Q: What does ML-r2SCAN give for ZnInGa in P4/nmm?
A: The CIELAB lightness is 94.6.

Task: estimate the ML-r2SCAN result for YHoRu2N4 in P63mc.
Answer: reflectivity at 450 nm 39.9 %